the HfN/AlAs(110) metal-semiconductor junction was studied in ML-r2SCAN with HSE06 band edges (remark: this method failed a lab check), where its φBn equals 0.9 eV.
Within ML-r2SCAN+rVV10 with HSE06 band edges, a cubic LaN(100)/monoclinic Al2O3(100) stack is found to have a valence band offset (LaN relative to Al2O3) of 3.2 eV.
Within ML-r²SCAN, the (10-2) face of Rb6(AlO4)(AlO3) in P-1, No. 2 is found to have an ionization energy of 2.7 eV.
Within ML-r2SCAN+rVV10, VMo6S8 in P1, No. 1 (remark: without LO-TO splitting) is found to have a highest phonon wavenumber at q = 0 (without LO–TO splitting) of 413 cm-1.
cubic MgAl2O4(111) covered by tetragonal CdSnAs2(100), fit 2 was studied in ML-r2SCAN+rVV10 (remark: this method failed a lab check), where its interfacial work of separation equals 1.7 J m-2.
Within ML-r2SCAN+rVV10, cubic Si(100) covered by hexagonal SrCuAs(0001), fit 4 (remark: this method failed a lab check) is found to have an interfacial work of separation of 1.5 J m-2.
ThZn3Hg2I8 in P-1, No. 2 was studied in ML-r2SCAN+rVV10, where its bulk elastic modulus equals 13 GPa.
MgCr2In3 in Cmcm, No. 63 was studied in ML-r²SCAN, where its predicted VBM–CBM gap equals 0.0 eV.